# Estimates from a network trained on simulations for known or invented materials (not simulated directly)

amorphous In70Ge17Ga13 oxide by ML-r2SCAN+rVV10 (remark: a learned potential made the glass) → formation energy -1.81 eV per atom